Q: What does ML-r2SCAN+rVV10 give for Cmcm Hf3AlN(010) on R-3c Ga2O3(01-12) (remark: this method failed a lab check)?
A: The work of separation is 3.7 J m-2.

Q: What does ML-DFT-PBEsol give for Be₃Sc₂Si₆O₁₈ (P6/mcc, no. 192)?
A: The shear elastic modulus is 65 GPa.

Task: estimate the ML-r2SCAN+rVV10 with HSE06 band edges result for 1L-ZrNCl on a Pb(100) electrode (remark: this method failed a lab check).
Answer: Schottky barrier Φ_n 0.2 eV

Task: estimate the ML-r2SCAN+rVV10 result for the (120) surface of CsSnCl₃ (Pnma, no. 62).
Answer: surface energy γ 0.2 J m-2

Q: What does an ML model of the study of a defect (r2SCAN, against HSE06's band edges) give for a Hᵢ center in Al₃SnGeSb₃ (R3m, no. 160) (remark: further charges may be stable)?
A: The mid-gap defect formation energy in the most favourable chemical-potential limit is 1.6 eV.

Q: What does ML-DFT-r2SCAN give for Y₃InTe₆ (I4₁/amd, no. 141)?
A: The formation energy per atom is -1.3 eV/atom.

Q: What does ML-r2SCAN+rVV10 give for an YSi₂(001) (I4₁/amd)/Pt(111) (Fm3̄m) stack, lattice match 3 (remark: this method failed a lab check)?
A: The work of separation is 5.0 J m-2.

Q: What does ML-DFT-r2SCAN give for BaGeV2O8 (P-3)?
A: The hole effective mass is 3.2 m0.

Q: What does ML-DFT-r2SCAN give for Cs₈FeBi₆Sb₆ (Cm, no. 8)?
A: The isotopically pure average lattice thermal conductivity at 300 K (r2SCAN, BTE) is 0.24 W/m·K.

Task: estimate the ML-DFT-r2SCAN result for K₃LiTa₄O₁₂ (P4mm, no. 99).
Answer: formation energy per atom -2.9 eV/atom

Q: What does ML-r2SCAN+rVV10 give for an Au(111)/Mg-terminated KMgF₃(001) stack (remark: this method failed a lab check)?
A: The work of separation is 0.5 J m-2.

Task: estimate the ML-r2SCAN+rVV10 with HSE06 band edges result for a film of Na₃OCl(110) (Pm3̄m) on ZnO(112̄0) (P6₃mc).
Answer: valence band offset (Na₃OCl relative to ZnO) 0.8 eV

Q: What does ML-DFT-r2SCAN give for a Va_N⁰ center in Mg₂VN₃ (Cc, no. 9) (N-rich chemical potentials)?
A: The defect formation energy is 2.9 eV.

Task: estimate the ML-DFT-r2SCAN result for Mg₃N₂ (I4/mmm, no. 139).
Answer: formation energy per atom -0.8 eV/atom

Task: estimate the ML-DFT-r2SCAN result for ZrMo3B2 (P6/mmm).
Answer: plasma frequency 5.0 eV

Task: estimate the ML-r2SCAN+rVV10 with HSE06 band edges result for Sb(0001) on YF3(010) (β-YF3 structure).
Answer: Schottky barrier Φ_n 4.0 eV

Q: What does ML-DFT-r2SCAN give for PdCu2Zn6 (P-62m)?
A: The plasma frequency is 7.5 eV.

Task: estimate the ML-DFT-r2SCAN result for Mg and Ti on each other's sites in Mg2TiAg5Li2 (P4/mbm) (charge: 0).
Answer: energy cost of swapping two nearby atoms 0.1 eV

Task: estimate the ML-DFT-r2SCAN result for VFe/GaN(0001̄).
Answer: energy per unit interface area 1.9 J m-2

Task: estimate the ML-r2SCAN+rVV10 on a learned potential's paths result for vacancy-mediated S self-diffusion in PtS₂ (P3̄m1, no. 164) (ion charge: -2, path: the easiest).
Answer: migration energy barrier 2.0 eV

Q: What does ML-DFT-r2SCAN give for VNi₂Ga/In₂AsP(110)?
A: The energy per unit interface area is 0.6 J m-2.

Task: estimate the ML-DFT-r2SCAN result for Cu₂NiSi (P4/nmm, no. 129).
Answer: shear elastic modulus 52 GPa

Task: estimate the ML-DFT-HSE06 result for an Al_Te center in Cu₃NbTe₄ (P4̄3m, no. 215) (remark: further charges may be stable).
Answer: (0/−1) defect level above the top of the valence band 0.8 eV

Q: What does ML-DFT-r2SCAN give for Hg2ZnS3 (Imm2)?
A: The bulk elastic modulus is 65 GPa.

Task: estimate the ML-DFT-r2SCAN result for a Va_O⁰ center in Ba₁₂TiO₈(O₂)₆ (P4̄, no. 81) (O-rich chemical potentials).
Answer: defect formation energy 0.1 eV

Task: estimate the ML-r2SCAN+rVV10 result for a Va_Zn⁰ center in VZn₆W (Cmcm, no. 63) (Zn-rich chemical potentials).
Answer: defect formation energy 1.2 eV

Task: estimate the ML-DFT-r2SCAN result for Nb₄VTe₈ (P6₃/mmc, no. 194).
Answer: shear elastic modulus 43 GPa

Task: estimate the ML-r2SCAN+rVV10 result for melt-quenched amorphous Sr₂₈.₈Si₁₀.₃Te₃.₉O₅₇.₁ (remark: a learned potential made the glass).
Answer: Young's modulus (Y) 57 GPa

Q: What does an ML model of a dielectric-dependent hybrid + spin-orbit coupling give for the junction between KₓAg₁₋ₓNbO₃ (x = 0.5) and PbTiO₃ (substrate: Ca₀.₅Pb₀.₅SnO₃(001)) (remark: this method failed a lab check)?
A: The conduction band offset (PbTiO₃ relative to K₀.₅Ag₀.₅NbO₃) is 0.4 eV.

Task: estimate the ML-DFT-r2SCAN result for the (210) surface of Mn₂Ru₃O₈ (P4₃32, no. 212).
Answer: surface energy γ 1.3 J m-2

Q: What does ML-DFT-r2SCAN give for Nb₂VSc (Ama2, no. 40)?
A: The plasma frequency is 2.4 eV.

Q: What does ML-DFT-r2SCAN give for CsNbMoReTe3 (P21/m)?
A: The room-temperature resistivity is 201 μΩ·cm.